Formula  Method  Electron barrier [eV]
germanium dioxide (0001) (quartz type) covered by vanadium(110)  ML-r2SCAN+rVV10 with HSE06 band edges  0.80
lithium niobate-structured lithium tantalate (10−10) covered by antimony(0001)  ML-r2SCAN+rVV10 with HSE06 band edges  1.78
Ti-terminated orthorhombic perovskite-structured calcium titanate (010) covered by CuAu(101)  ML-r2SCAN+rVV10 with HSE06 band edges  0.59
monoclinic tungsten trioxide-structured tungsten trioxide (010) covered by nickel(001)  ML-r2SCAN+rVV10 with HSE06 band edges  -0.02
Mo(110) on LiF(110) (rock salt structure)  ML-r2SCAN+rVV10 with HSE06 band edges  5.43
Pb(111) on BaF2(111) (fluorite structure)  ML-r2SCAN+rVV10 with HSE06 band edges  3.37
orthorhombic perovskite-structured yttrium orthoaluminate (100) covered by vanadium(110)  ML-r2SCAN+rVV10 with HSE06 band edges  2.53
spinel-structured zinc aluminate (001) covered by sodium(110)  ML-r2SCAN+rVV10 with HSE06 band edges  1.25
monoclinic tungsten trioxide-structured tungsten trioxide (010) covered by cadmium(0001)  ML-r2SCAN+rVV10 with HSE06 band edges  0.10
calcite-structured magnesium carbonate (10−14) covered by molybdenum(110)  ML-r2SCAN+rVV10 with HSE06 band edges  2.32
Pb(111) on CaMoO4(112) (scheelite structure)  ML-r2SCAN+rVV10 with HSE06 band edges  0.57
Co(0001) on In2O3(0001) (corundum structure)  ML-r2SCAN+rVV10 with HSE06 band edges  -0.25